ML estimates for possibly hypothetical materials:

1. manganese in silver at 500 K: ML-DFT-r2SCAN segregation free energy at grain boundaries (ΔF$_{seg}$) -0.01 eV
2. Ga$_{0.5}$In$_{0.5}$Sb/Al$_{0.3125}$Ga$_{0.6875}$As$_{0.8125}$Sb$_{0.1875}$ heterojunction, coherently strained to (001)-oriented GaAs: ML-HSE06 + SOC (remark: this method failed a lab check) valence band offset (first layer relative to the second layer) 1.18 eV